Approximate values: calculated results with some random noise added.

Our approximate HSE estimate of the complex binding energy (energy cost of separating the pair) for neutral pair from neutral constituents for the Sn(Hf)–N(i) pair in monoclinic HfO2 (#14) (remark: N_i can rearrange into a lower defect) is about 0.49 eV.
What does approximate HSE give for the complex binding energy (energy cost of separating the pair) for neutral pair from neutral constituents of Zn on Ga's site next to Zn on Ga's site in CuAu-I ordered InGaAs2 (P-4m2, an ordered alloy)? -0.30 eV.
Approximate HSE complex binding energy (energy cost of separating the pair) for neutral pair from neutral constituents for a vacancy of Ga next to interstitial H in zinc-blende GaAs (F-43m) (remark: v_Ga–H_i can rearrange into a lower defect; v_Ga can rearrange into a lower defect): 3.21 eV.
Question: For the Zr(Al)–N(i) pair in wurtzite AlN (#186), what is the complex binding energy (energy cost of separating the pair) for neutral pair from neutral constituents in approximate HSE? Answer: about 3.82 eV.
System: the P(Ge)–P(Si) pair in zinc-blende SiGe (chemically ordered alloy) (remark: P_Ge–P_Si can rearrange into a lower defect; P_Si(+1) can rearrange into a lower defect); functional: approximate HSE; complex binding energy (energy cost of separating the pair) for neutral pair from neutral constituents: 0.7 eV.
For the B(C)–B(Si) pair in 4H-SiC, we find the approximate HSE complex binding energy (energy cost of separating the pair) for neutral pair from neutral constituents to be about 1.8 eV.
In approximate HSE, the complex binding energy (energy cost of separating the pair) for neutral pair from neutral constituents associated with Ti on Zr's site next to interstitial O in monoclinic ZrO2 (P21/c) is 0.32 eV.
The approximate HSE value of the complex binding energy (energy cost of separating the pair) for neutral pair from neutral constituents for C on P's site next to Se on P's site in zinc-blende InP (F-43m) is 1.19 eV.
